# Approximate values from a learned model for materials that may not exist (not simulated directly)

According to ML-r2SCAN+rVV10, the Ra–Bi antisite pair in monoclinic RaBi$_{2}$O$_{4}$ (C2/m, #12) (charge: 0) has a site-exchange energy for two neighboring atoms of 1.43 eV.
At the ML model of a learned potential level, a-Ge–As–S (25 at.% Ge, 7 at.% As and 68 at.% S) shows a mass per unit volume of 2.44 g/cm3.
According to ML-r2SCAN+rVV10 with HSE06 band edges, monolayer MoSe2 on Cr(100) (remark: this method failed a lab check) has a Schottky barrier Φ$_{n}$ of 0.77 eV.
According to ML-DFT (r2SCAN), amorphous B42Sn41Cu17 oxynitride with 6% N (remark: a learned potential made the glass) has a static dielectric constant of 10.7.